Surrogate-model predictions for possibly hypothetical materials (not simulated directly)

ML-hybrid DFT (HSE06) run on RbTcO4 in I41/a finished: predicted band-gap energy = 4.9 eV
ML-DFT (r2SCAN) run on Cu1 O3 V1(101̄1) surface in R3̄c, rhombohedral finished: VBM depth below vacuum = 5.5 eV
ML-DFT (r2SCAN) run on YTaMnCrSi5 in Pm finished: E_f = -0.4 eV/atom
ML-DFT (r2SCAN) run on Sr3RhAmO6 in R-3c finished: modulus of elasticity in shear = 58 GPa